orthorhombic Mg₂ZnTe₃ (#36) | an ML model of an independent-particle absorption spectrum (r2SCAN, shifted to HSE06's gap) | refractive index at 589 nm 2.56